crystal & space group & theory & predicted band gap with SOC [eV] \\
\hline
Ti$_{7}$Cu$_{4}$CO$_{20}$ & I$\bar{4}$2m & ML-hybrid DFT (HSE06) & 2.61 \\